Surrogate-model predictions

Q: What does estimated r2SCAN+rVV10 give for trigonal PtS2 (0001) deposited on cubic GaSb (110)?
A: The ideal work of separation is 0.3 J m-2.

Q: What does estimated r2SCAN+rVV10 give for P63/mmc NiSb(10-11) on P-6m2 WN(10-10)?
A: The ideal work of separation is 1.8 J m-2.

Q: What does estimated r2SCAN+rVV10 give for α-BaCu2S2 (100) deposited on rhombohedral TlErS2 (0001)?
A: The ideal work of separation is 0.7 J m-2.

Q: What does estimated r2SCAN+rVV10 give for hexagonal WB2 (10-12) deposited on orthorhombic Ag3Sn (100)?
A: The ideal work of separation is 2.3 J m-2.

Q: What does estimated r2SCAN+rVV10 give for 1:2 ordered perovskite Ba3MgNb2O9 (0001) deposited on hexagonal Al5C3N (0001)?
A: The ideal work of separation is 1.2 J m-2.

Task: estimate the estimated r2SCAN+rVV10 result for Pnma PtSi(011) on R-3m Al4C3(0001) (remark: this method failed a lab check: work of separation).
Answer: ideal work of separation 1.8 J m-2

Task: estimate the estimated r2SCAN+rVV10 result for Pm-3m Cu3Au(100) on Pnma Cs2S(100) (remark: this method failed a lab check: work of separation).
Answer: ideal work of separation 0.5 J m-2

Task: estimate the estimated r2SCAN+rVV10 result for P63/mmc Zr3Al3C5(0001) on Fm-3m ScB12(111).
Answer: ideal work of separation 3.2 J m-2

Q: What does estimated r2SCAN+rVV10 give for Al (001) deposited on diamond-structured C (001) (remark: this method failed its lab check)?
A: The ideal work of separation is 2.7 J m-2.

Task: estimate the estimated r2SCAN+rVV10 result for Ce (111) deposited on Al-terminated Ti2AlN (0001) (remark: this method has passed no lab check, and failed one on pairs that react).
Answer: ideal work of separation 2.5 J m-2

Task: estimate the estimated r2SCAN+rVV10 result for cubic TmMg (110) deposited on marcasite-type NiSb2 (010).
Answer: ideal work of separation 2.6 J m-2

Task: estimate the estimated r2SCAN+rVV10 result for Fd-3m Ge(111) on R-3m Sr3P2O8(01-12).
Answer: ideal work of separation 0.7 J m-2